Estimated by a model fitted to DFT

When a complex of a Mg atom occupying a Mo lattice site and a Re atom occupying a Mo lattice site in 2H-MoS2 [P6_3/mmc] is calculated with ML-hybrid DFT (HSE06), the association energy (Mg_Mo′′′ + Re_Mo^× → (Mg_Mo–Re_Mo)′′′, energy released on pairing) is 0.66 eV. We ran ML-estimated DFT (r2SCAN) on vacancy-mediated Fe diffusion on the Ga sublattice in wurtzite GaN (net charge -4) and found that its migration barrier is 2.03 eV. When a complex of a Sn atom occupying an In lattice site and Cr at an interstitial site in cubic In2O3 is calculated with ML-predicted hybrid DFT (HSE06), the association energy (Fermi level at the host's own trapped hole's level, energy released on pairing) is -1.13 eV. When a complex of a Ba atom occupying a Zr lattice site and Li at an interstitial site in monoclinic ZrO2 is calculated with estimated hybrid DFT (HSE06), the association energy (Fermi level at the host's own trapped hole's level, energy released on pairing) is -0.3 eV. When B migration by the interstitial mechanism in AlN [P63mc] (wurtzite, charge +1) is calculated with ML-DFT (r2SCAN), the migration barrier is 1.3 eV. We ran ML-predicted hybrid DFT (HSE06) on a complex of Cu at an interstitial site and F at an interstitial site in alpha-Al2O3 and found that its association energy (Fermi level in the middle of the gap, energy released on pairing) is 0.82 eV. We ran ML-estimated hybrid DFT (HSE06) on La on In's site next to a vacancy of Ga in InGaZnO4 [P2/m] (an ordered alloy) and found that its association energy (Fermi level in the middle of the gap, energy released on pairing) is 0.5 eV. We ran estimated hybrid DFT (HSE06) on a complex of a Sb atom occupying a Ga lattice site and Ni at an interstitial site in ZB GaAs (remark: shallow levels aren't counted) and found that its (2+/+) charge transition level above the VBM is 1.24 eV. We ran ML-hybrid DFT (HSE06) on a complex of an Ag atom occupying a Sn lattice site and F at an interstitial site in rutile SnO2 [P4_2/mnm] and found that its association energy (Ag_Sn^× + F_i^× → (Ag_Sn–F_i)^×, energy released on pairing) is 0.86 eV. We ran ML-predicted hybrid DFT (HSE06) on a complex of a Be atom occupying a Si lattice site and a Mg atom occupying a Si lattice site in 3C-SiC [F-43m] (remark: shallow levels aren't counted) and found that its acceptor ionization energy (0/-) is 0.64 eV. When a complex of a C atom occupying an O lattice site and a Sr atom occupying a Si lattice site in α-quartz SiO2 [P3_221] is calculated with ML-predicted hybrid DFT (HSE06) (remark: shallow levels aren't counted), the (2+/+) charge transition level above the VBM is 2.54 eV. We ran ML-predicted hybrid DFT (HSE06) on a complex of a Mo atom occupying a Ga lattice site and a Ta atom occupying a Ga lattice site in monoclinic Ga2O3 (remark: shallow levels aren't counted) and found that its (3+/2+) charge transition level above the VBM is 2.4 eV.